To the reader: each result here is what a machine-learned model estimates the named functional would give, not a calculation or measurement. Some random noise has been added.

With ML-estimated HSE06, the neutral binding energy (referenced to the two isolated neutral defects, positive if pairing is favoured) for the nearest-neighbour configuration of Sc at an interstitial site and the Pd_Ge substitutional defect in SiGe (F-43m) is 1.7 eV.
In the ML-estimated HSE06 description of a complex of Sc occupying one Si site and substitutional Li on the Ge site at nearest-neighbour separation in SiGe, the pair binding energy (energy of the isolated neutral defects minus that of the neutral pair) is about 2.9 eV.
For a vacancy decorated with two C and two Ga on adjacent substitutional sites in Ge (Fd-3m) (remark: all defects neutral), the ML-estimated HSE06 total cluster binding energy is 1.00 eV.
Result for a pair of adjacent defects in SiGe, ordered as zinc blende (the real alloy is random) comprising Zr at an interstitial site and interstitial Pt, ML-estimated HSE06 level, neutral-pair binding energy (positive when the pair is more stable than its separate neutral parts): about 1.3 eV.
The ML-estimated HSE06 number for the pair binding energy (energy of the isolated neutral defects minus that of the neutral pair) of the Se-on-Si substitution with the Au_Ge substitutional defect as its nearest neighbour in SiGe (F-43m) is about 1.8 eV.
For a defect pair in SiGe with one Cu atom in place of a host Si atom next to N occupying one Ge site, we find the ML-estimated HSE06 defect binding energy (pair and separate parts all uncharged, positive means bound) to be 2.16 eV.
Method: ML-estimated HSE06; property: binding energy (drop in energy from two distant neutral defects to one neutral pair); structure: La at a site normally held by Si and the H_i defect on neighbouring sites in SiGe; value: about 2.2 eV.
For SiGe, ordered as zinc blende (the real alloy is random) with one Mn atom in an interstitial position sitting right next to one N atom in an interstitial position, ML-estimated HSE06 gives the neutral-pair binding energy (positive when the pair is more stable than its separate neutral parts) as 1.3 eV.
Within the ML-estimated HSE06 approximation, the total association energy (energy released when the vacancy and all dopants come together, all species neutral) for the vacancy-dopant cluster CIn3V in Si (Fd-3m) takes the value 5.3 eV.
The entry for interstitial W and interstitial Cl in adjacent positions in the germanium lattice (remark: all defects neutral) records the ML-estimated HSE06 pairwise binding energy as 0.2 eV.
The entry for Be at a site normally held by Ge immediately neighbouring Sc at a site normally held by Ge in SiGe records the ML-estimated HSE06 complex binding energy (sum of the two neutral formation energies minus that of the neutral pair) as 0.8 eV.
The ML-estimated HSE06 functional places the stepwise interstitial binding energy for the complex formed when interstitial S joins the dopant-decorated vacancy Zn3V in silicon (remark: all defects neutral) at 5.9 eV.
As for a vacancy decorated with one Bi and one N on adjacent substitutional sites in Ge (Fd-3m), the cluster binding energy (isolated neutral vacancy and dopants minus the neutral cluster) with ML-estimated HSE06 comes out at about 3.62 eV.
In the ML-estimated HSE06 description of the nearest-neighbour pair of interstitial Zr and the Li-on-Ge substitution in SiGe, the complex binding energy (sum of the two neutral formation energies minus that of the neutral pair) is 2.54 eV.
ML-estimated HSE06 pair stabilization energy (energy saved by combining two neutral defects into a neutral complex) for a pair of adjacent defects in germanium comprising a single W atom replacing Ge and Pt at a site normally held by Ge: 0.5 eV.
For the Ga_Si substitutional defect with interstitial N as its nearest neighbour in Si, the complex binding energy (sum of the two neutral formation energies minus that of the neutral pair) at the ML-estimated HSE06 level of theory is 1.0 eV.
For a pair of adjacent defects in germanium comprising a substitutional vanadium atom and a monovacancy, ML-estimated HSE06 gives the neutral-pair binding energy (positive when the pair is more stable than its separate neutral parts) as 2.1 eV.
ML-estimated HSE06 | a single Ag atom replacing Ge paired with Ti substituting for Ge at nearest-neighbour distance in germanium | defect-pair binding energy (all species neutral, positive for attraction) | 0.8 eV
